Surrogate-model predictions

Calculations on a complex of boron at a silicon site and hafnium at a silicon site in silicon with ML-estimated HSE06 yield a binding energy associated with B_Si(-1) + Hf_Si(0) → B_Si–Hf_Si(-1) of 0.34 eV.
Calculations on the -3 state of La_Al with a neighbouring V_Al in AlAs (zinc-blende) with estimated r2SCAN yield a long-range migration barrier of 2.3 eV.
Calculations on Al on O's site next to Nb on Al's site in α-Al2O3 in R-3c with ML-HSE06 (remark: shallow levels aren't counted) yield a thermodynamic +1/0 level above the valence band of 4.74 eV.
With surrogate r2SCAN, we obtain for La_int with charge +3 in ZnS (zinc-blende) a migration enthalpy of 1.36 eV.
Calculations on a complex of C at an O site and a H interstitial in antiferrodistortive SrTiO3 with surrogate HSE06 yield a E_B (neutral) of 1.21 eV.
Calculations on Cd on Y's site next to N on O's site in bixbyite Y2O3 with surrogate HSE06 yield a fixed-charge binding energy for Cd_Y(-1) + N_O(-1) → Cd_Y–N_O(-2) of -0.07 eV.
Calculations on the Be_Ca-C_Ca pair in cubic CaF2 with surrogate HSE06 (remark: shallow levels aren't counted) yield an energy of the +3/+2 transition above the valence band top of 0.87 eV.
With ML-HSE06, we obtain for C on O's site next to a vacancy of O in argutite (GeO2) (remark: shallow levels aren't counted) a transition level for 0/-2 relative to the VBM of 3.45 eV.
Calculations on vacancy-mediated Nb diffusion in BeO in P63mc (wurtzite, on Be's site, paired with a vacancy of Be, charge +1) with surrogate r2SCAN yield a migration energy of 3.26 eV.
Calculations on Ta_int [+3] in cuprite Cu2O with surrogate r2SCAN yield a migration enthalpy of 0.98 eV.
Calculations on a vacancy on the N sublattice adjacent to an extra Mn atom between lattice sites in β-Si3N4 with ML-estimated HSE06 (remark: shallow levels aren't counted) yield a +3/+2 thermodynamic level (from VBM) of 0.26 eV.
Calculations on a single Ni interstitial adjacent to Ge at a site normally held by Ga in β-Ga2O3 with estimated HSE06 yield a binding energy (positive if they attract) (Fermi level at the host's own trapped hole's level) of -0.87 eV.